Surrogate-model predictions

| formula | functional | remark | work of separation W_sep [J/m2] |
|---|---|---|---|
| rhombohedral LaAlO₃(01-12) on top of orthorhombic Bi₂GeO₅(100) | estimated r2SCAN+rVV10 | - | 1.9 |
| fcc Pt(100) on top of α-Ti₃AlC₂(0001) | estimated r2SCAN+rVV10 | - | 6.8 |
| P4/mmm CoPt(101) on Pnma IrSi(011) | estimated r2SCAN+rVV10 | - | 3.2 |
| Sr(001) on top of C-terminated WC(0001) | estimated r2SCAN+rVV10 | this method has passed no lab check, and failed one on pairs that react | 3.1 |
| trigonal V₆C₅(0001) on top of hexagonal perovskite Ba₅Ta₄O₁₅(0001) | estimated r2SCAN+rVV10 | this method failed a lab check: work of separation | 0.5 |
| In(101) on HfGeO4(112) (scheelite structure) | estimated r2SCAN+rVV10 | this method failed a lab check: a work of adhesion's change between two substrates | 1.2 |
| orthorhombic BaB₂Se₆(001) on top of tetragonal AlInP₂(100) [zincblende (110)] | estimated r2SCAN+rVV10 | - | 0.5 |
| hexagonal TiB₂(10-11) on top of tetragonal Ba₂CaWO₆(112) | estimated r2SCAN+rVV10 | this method failed a lab check: work of separation | 1.9 |
| Ga(010) on In2O3(0001) (corundum structure) | estimated r2SCAN+rVV10 | this method failed a lab check: a work of adhesion's change between two substrates | 1.7 |
| 413 MAX phase AlTi₄N₃(0001) on top of cubic K₂O(111) | estimated r2SCAN+rVV10 | this method failed a lab check: work of separation | 0.7 |
| P21/m ZrTe3(001) on Pm-3m CoGa(110) | estimated r2SCAN+rVV10 | - | 1.4 |
| R-3c Ni3C(10-14) on I-43d Th3Sb4(110) | estimated r2SCAN+rVV10 | this method failed a lab check: work of separation | 3.3 |